{"formula": "BaLa2YNi2", "sg": "Pnma", "xc": "ML-r2SCAN", "resistivity at 300 K [μΩ cm]": 159}
{"formula": "Ag3Mg", "sg": "P-6m2", "xc": "ML-PBEsol", "resistivity at 300 K [μΩ cm]": 3.57}
{"formula": "Ag3(AsO4)2", "sg": "P21/c", "case": "(10-2) surface, from the bulk band edges", "xc": "ML-r2SCAN", "ionization potential [eV]": 7.01}
{"formula": "amorphous Al54Hf46 oxynitride with 50% N", "xc": "ML-r2SCAN+rVV10", "remark": "a learned potential made the glass", "formation energy [eV/atom]": -2.44}
{"formula": "PbUO4", "sg": "Pbcm", "case": "U and Pb on each other's sites, charge: 0", "xc": "ML-r2SCAN", "energy to exchange two nearby atoms [eV]": 2.54}
{"formula": "Ge3N4", "sg": "P31c", "xc": "ML-r2SCAN", "static dielectric constant": 9.2}
{"formula": "Li5AlBr2Cl6", "sg": "P-1", "xc": "ML-r2SCAN", "static dielectric constant": 9.3}
{"formula": "ZrNb4Re2BMo4W2", "sg": "P3m1", "case": "(11-20)-oriented surface", "xc": "ML-r2SCAN", "surface energy [J/m²]": 2.97}